At the ML-DD-RSH-CAM level, N(Se) in monoclinic Mg6S5Se (C2/m) (remark: further charges may be stable) shows a (+1/0) donor level above the valence band of 0.52 eV.

At the ML-r2SCAN+U level, the (100) surface of SrZnNiO3 (Pmmm) shows a specific surface energy of 0.98 J/m2.

According to ML-r²SCAN, a dilute Pd solute in hexagonal Ti (titanium) (P6_3/mmc) has an enthalpy of solution from the pure element of -0.73 eV.

At the ML-r²SCAN level, Al3RhIr2 (Cmmm) shows an enthalpy of formation of -1.02 eV atom⁻¹.

At the ML-r²SCAN level, monoclinic Fe3Ir3NbV2 (C2/m) shows a Drude plasma energy ħΩ_p of 3.30 eV.

At the ML-r2SCAN+rVV10 level, BL GaNMg3F3 (remark: this method failed a lab check) shows a separation work of 0.363 J/m2.

At the ML-r2SCAN+rVV10 level, amorphous Hf47Al21La20Ti12 oxide (remark: a learned potential made the glass) shows a formation energy per atom of -3.61 eV atom⁻¹.

According to ML-r²SCAN, MgB16N16 (P-6m2) has an electronic dielectric constant of 4.19.

At the ML-r²SCAN level, BaPtO3 (P63mc) shows a predicted band-gap energy of 2.43 eV.

At the ML-HSE06 level, tetragonal GeK2Pb (I4_1/a) shows a predicted band-gap energy of 0.92 eV.

At the ML-r²SCAN level, monoclinic CdLiO3Tl (P2_1/m) shows an enthalpy of formation of -1.25 eV atom⁻¹.

According to ML-r2SCAN+rVV10 with HSE06 band edges, α-Pt2Si(100)/half-Heusler niobium iron antimonide (110) (remark: this method failed a lab check) has a barrier height Φ_Bn of 0.52 eV.

At the ML-r2SCAN+rVV10 level, Co and Fe on each other's sites in tetragonal CoFe8O16Zn3 (P-4m2) (charge: 0) shows a formation energy of a close antisite pair of -0.02 eV.

At the ML-r²SCAN level, orthorhombic Cu2O4Ru (Imm2) shows a predicted band-gap energy of 0.00 eV.

At the ML-r²SCAN level, monoclinic F6Tl3Zn2 (C2/c) shows a shear modulus μ of 12.3 GPa.

At the ML-HSE06 + SOC level, the SiGe (Ge content 50%)/SiGe (Ge content 84.375%) heterojunction on a (110) GaAs substrate (remark: this method failed a lab check) shows a conduction band discontinuity ΔE_c (positive if higher in Si0.15625Ge0.84375) of 0.13 eV.